Predictions of a model fitted to DFT (not first-principles results).

| Formula | Space group | Method | Interband ε_2 at 0.75 eV |
|---|---|---|---|
| AlRuY | P-6m2 | ML-r2SCAN | 42.1 |
| Ag3Al5La2PtZn5 | Immm | ML-r2SCAN | 48.1 |
| AlCa4Mg3 | P4/mmm | ML-r2SCAN | 19.0 |
| BaGe2Pt2 | P21/m | ML-r2SCAN | 45.5 |
| Ag5Ga5Mg4Si2 | P-6c2 | ML-r2SCAN | 70 |
| Al3Ni2RuY3 | P-62m | ML-r2SCAN | 52 |
| ZrAl3Zn2Ni3 | P2/m | ML-r2SCAN | 44.2 |
| BiP | P-3m1 | ML-r²SCAN+rVV10 | 33.3 |